# Output of a DFT surrogate for possibly hypothetical materials (not simulated directly)

Crystal & Method & Remark & Predicted gap at face [eV] \\
\hline
(010)-oriented orthorhombic samarium cobalt oxide surface & ML-r²SCAN+U & 4f levels left out & 1.11 \\